formula & space group & functional & remark & result \\
\hline
rhombohedral Ba3ZrF10 & R-3m, rhombohedral & ML-hybrid DFT (HSE06) & - & estimated band gap 8.4 eV \\
Cu3Sc4As8 & Imm2 & ML-r2SCAN+rVV10 & - & plasma frequency 4.7 eV \\
amorphous lanthanum tellurium oxide (Te/(La+Te) = 0.24) & - & ML-r2SCAN+rVV10 & a learned potential made the glass & formation energy -3.0 eV per atom \\
a-SiTiTaBaOx (Si:Ti:Ta:Ba = 68:15:12:5) & - & ML-r2SCAN with HSE06's shift & a learned potential made the glass; this method failed a lab check & estimated Tauc gap 4.8 eV \\